Estimates, from a fitted model

For each compound: ML-estimated volume per atom [Å³]; ML-estimated thermal conductivity [W/(m K)]; ML-estimated Young's modulus [GPa]; ML-estimated incompressibility [GPa]
Ca2Zn3Pd7O14 (C2/m): 11.64, 3.80, 127, 157
Ce₂S₄O₁₁: 15.14, 2.30, 47.2, 31.2
SrTmFeCuO5: 11.99, 4.10, 173, 121
Zn₂BH₈Ge₄N₂S₃: 14.91, 1.68, 30.2, 20.7
Tl₄AlCsGe₄S₁₂: 26.9, 0.51, 27.0, 21.6
C₄H₄N₆O₄Re₃Yb₂: 13.46, 4.41, 68, 58
RuCs₄O₄: 24.4, 0.93, 31.0, 28.7
CrOsSi: 12.93, 8.1, 313, 232